The following values are all machine-learning estimates of the named functional's results, rather than calculations or measurements. Some random noise has been added.

At the ML-r2SCAN level, the interfacial segregation energy for an interstitial Fe atom at the interface of Cd (hcp) on Si(100) (remark: an idealized interface) is -0.3 eV.
The ML-r2SCAN data give the segregation energy (final minus initial energy as the dopant leaves the semiconductor interior for the best interface site) for an extra N atom between lattice sites at the buried interface of Os-covered Si(100) (remark: an idealized interface) as -2.54 eV.
In ML-r2SCAN, the best-site segregation energy associated with substitutional Al on the Si site sitting between the a-SnO2 film and the Si(100) surface (remark: an idealized interface; a learned potential made the glass) is -1.4 eV.
Method: ML-r2SCAN; property: segregation energy; structure: a single Pt interstitial at the junction of a-Y0.9Hf0.1O1.55 and SiGe3(001) (remark: an idealized interface; a learned potential made the glass); value: -0.3 eV.
In ML-r2SCAN, the segregation energy (energy change on moving the dopant from inside the semiconductor to its most stable interface site) associated with the Bi_Si substitutional defect at the buried interface of ScSb-covered Si(100) (remark: an idealized interface) is about -1.5 eV.
ML-r2SCAN interface segregation energy for N on the Si sublattice at the boundary between Si(100) and a film of a-Ga0.9Al0.1O1.5 (remark: an idealized interface; a learned potential made the glass): about -1.54 eV.
Based on ML-r2SCAN, the interface segregation energy (lowest-energy interface site minus semiconductor bulk site) for the Cr interstitial at an interface site in the Nb3Au2/Ge(111) stack (remark: an idealized interface) is estimated at -2.74 eV.
ML-r2SCAN predicts the segregation energy (best interface site versus semiconductor bulk, negative values favour pile-up) for the CoSi/Ge(100) interface with substitutional Si on the Ge site (remark: an idealized interface) to be -0.4 eV.
Estimated dopant segregation energy (positive if the dopant prefers the semiconductor interior to every interface site) for the C-on-Ge substitution at the interface of Nb5Si3 (relaxed from COD 1528784) on Ge(100) (remark: an idealized interface) (ML-r2SCAN): -1.99 eV.
According to ML-r2SCAN, the solute segregation energy (energy with the dopant at its preferred interface site less that with it in the semiconductor) for substitutional Mg at the TiAl2/Si(110) interface (remark: an idealized interface) equals about -2.9 eV.
Based on ML-r2SCAN, the segregation energy (minimum dopant energy over interface sites minus its energy within the semiconductor) for a substitutional Al atom sitting between the ScSi film and the Ge(110) surface (remark: an idealized interface) is estimated at -0.5 eV.
